Calculated results with some random noise added

1. monoclinic HfO2 (P21/c), Sn on Hf's site next to interstitial O: approximate HSE06 transition level above valence band (+2/+1) 0.61 eV
2. bixbyite yttrium oxide (No. 206), Na_i migration, +1 charge state: approximate r2SCAN migration barrier (in all three dimensions) 1.73 eV
3. aluminum nitride, defect pair of an O-on-N substitution and a Zn-on-Al substitution (O_N–Zn_Al): approximate HSE06 transition level below conduction band (+1/0) 4.91 eV
4. gallium nitride, defect pair of a Be-on-Ga substitution and a Mn-on-Ga substitution (Be_Ga–Mn_Ga): approximate HSE06 binding energy (positive if they attract) (between neutral defects) 0.99 eV
5. HfSiO4 (I41/amd), N on O's site next to Si on Hf's site: approximate HSE06 (remark: N_O–Si_Hf(+4) may not be converged) binding energy (positive if they attract) (N_O(+4) + Si_Hf(0) → N_O–Si_Hf(+4)) 3.67 eV
6. alpha-alumina (No. 167), defect pair of a Zn-on-Al substitution and a Zr-on-Al substitution (Zn_Al–Zr_Al): approximate HSE06 binding energy (positive if they attract) (Zn_Al(-1) + Zr_Al(+1) → Zn_Al–Zr_Al(0)) 0.5 eV
7. monoclinic ordered Hf0.5Zr0.5O2 (No. 7), defect pair of an Al-on-Zr substitution and a Ga-on-Hf substitution (Al_Zr–Ga_Hf), long-range-ordered alloy: approximate HSE06 (remark: the host may rearrange around Al_Zr–Ga_Hf(+1); the host may rearrange around Al_Zr–Ga_Hf(0)) transition level above valence band (+1/0) 0.05 eV
8. monoclinic zirconia (No. 14), Pt_i migration, +2 charge state: approximate HSE06 migration barrier (along [1 0 1]) 4.21 eV
9. BN (F-43m), Si on B's site next to a vacancy of N: approximate HSE06 (remark: v_N can rearrange into a lower defect) binding energy (positive if they attract) (Si_B(0) + v_N(-1) → Si_B–v_N(-1)) 6.29 eV
10. zinc oxide, Mo_i migration, +4 charge state, unpaired electrons: 2: approximate r2SCAN (remark: In r2SCAN a form with the displaced host atom further from the guest, or the host further rearranged, lies up to 0.8 eV below the lowest compact form) migration barrier (within the (0 0 1) plane) 1.19 eV
11. anatase titanium dioxide (No. 141), defect pair of a Mg-on-Ti substitution and an interstitial H atom (Mg_Ti–H_i): approximate HSE06 (remark: the host may rearrange around Mg_Ti–H_i(+2); the host may rearrange around Mg_Ti(+1)) binding energy (positive if they attract) (Mg_Ti(+1) + H_i(+1) → Mg_Ti–H_i(+2)) 0.42 eV